Read every value below as a machine-learned estimate of what the stated method would give, not as a calculation or measurement. Some random noise has been added.

Property: relaxed work of separation (impurity left on the energetically preferred surface); system: Mg-ended KMgF3(001) (cubic perovskite structure) coated with Ni(001), with B at 6.4 atoms per nm² at the boundary (remark: not checked against measurements); ML-estimated r2SCAN value: 0.5 J/m².
Note that the ML-estimated r2SCAN+rVV10 relaxed work of separation (cost per unit area of detaching the film, with the impurity on the more favourable face) for the interface between Sn(100) and Mo2B(101) (CuAl2 structure) containing S impurities at 6.6e14 cm⁻² (remark: this method has passed no lab check, and failed one on pairs that react) is 0.55 J/m2.
What does ML-estimated r2SCAN give for the relaxed interfacial work of separation of the interface between Cd(0001) and FeSi-type CoSi(110) containing 8.6 atoms of F per square nanometre (remark: not checked against measurements)? 0.30 J/m².
The impurity-modified work of separation obtained with ML-estimated r2SCAN+rVV10 for the Nb(110)/TiAl-ended Ti3AlN(111) (antiperovskite structure) interface with S at a coverage of 0.17 ML (remark: this method has passed no lab check, and failed one on pairs that react) is 3.7 J/m².
In this work, the interfacial work of separation for the Bi(0001)/YVO4(100) (zircon structure) interface with 3.7e14 C atoms per square centimetre (remark: this method failed a lab check: a work of adhesion's change between two substrates) at the ML-estimated r2SCAN+rVV10 level is 0.1 J/m2.
This section concerns Pd(111) deposited over N at 4.1 atoms per nm² on NbN(001) (rock salt structure) (remark: this method has passed no lab check, and failed one on pairs that react), whose relaxed adhesion energy (work per area to split the interface, minimized over which surface keeps the impurity) in ML-estimated r2SCAN+rVV10 is about 2.69 J/m2.
Method: ML-estimated r2SCAN+rVV10; property: relaxed work of separation (cost per unit area of detaching the film, with the impurity on the more favourable face); structure: an interface holding B at a coverage of 0.62 ML between Bi(0001) and bixbyite-type Sc2O3(110) (remark: this method failed a lab check: a work of adhesion's change between two substrates); value: 0.3 J/m2.
Within the ML-estimated r2SCAN+rVV10 approximation, the film-substrate work of separation (including relaxation, with the impurity remaining on the surface where it is more stable) for Cr(110) deposited over Si at an areal density of 12.2 nm^-2 on VSi-ended A15-type V3Si(001) (remark: this method has passed no lab check, and failed one on pairs that react) takes the value 3.0 J/m².
Using ML-estimated r2SCAN+rVV10, we find that the interfacial work of separation (both surfaces relaxed, impurity retained by the one that binds it more strongly) for the Os(0001)/wurtzite-type ZnO(10-10) interface after the addition of 9.9e14 atoms/cm² of O (remark: this method failed a lab check: a work of adhesion's change between two substrates) is 0.5 J/m2.
Note on the Pt(001)/tetragonal zirconia-type HfO2(101) interface after the addition of 6.7 C atoms per square nanometre (remark: this method failed a lab check: a work of adhesion's change between two substrates): relaxed interfacial work of separation with ML-estimated r2SCAN+rVV10 is 1.8 J/m².
When the Fe(110)/RuSi(110) (caesium chloride structure) stack with H at a coverage of 0.58 ML between the layers (remark: not checked against measurements) is treated with ML-estimated r2SCAN, the relaxed work of separation (impurity left on the energetically preferred surface) is about 3.29 J/m2.
The table lists the ML-estimated r2SCAN relaxed film-substrate work of separation for In(101) in contact with fluorite-type CoSi2(110) across an interface containing Cl at 0.50 monolayer coverage (remark: not checked against measurements) as about 0.7 J/m2.
The relaxed separation work (lower of the values for leaving the impurity on the film or on the substrate) for Cr(110) in contact with VSi-ended A15-type V3Si(001) across an interface containing B at 1/3 monolayer coverage (remark: this method has passed no lab check, and failed one on pairs that react), according to ML-estimated r2SCAN+rVV10, is about 4.6 J/m².
As for the Pb(111)/MgO(110) (rock salt structure) junction incorporating 6.7e14 atoms/cm² of O (remark: not checked against measurements), the impurity-modified work of separation with ML-estimated r2SCAN comes out at 1.0 J/m².
ML-estimated r2SCAN work of adhesion (energy per area to part the interface into relaxed surfaces, leaving the impurity where the energy is lower) for the Au(111)-on-rock salt-type SrO(001) interface carrying 3/4 ML of Zr (remark: not checked against measurements): 1.2 J/m².
Within ML-estimated r2SCAN+rVV10, the relaxed separation work for the Rh(111)/O-ended delafossite-type PdCoO2(0001) interface after the addition of 0.86 ML of B (remark: this method has passed no lab check, and failed one on pairs that react) comes to about 4.4 J/m².
